Ba2Bi2S5 in P21/c, Bi vacancy | ML-r2SCAN with HSE06 band edges (remark: further charges may be stable) | donor level (+/0) below E_c 1.23 eV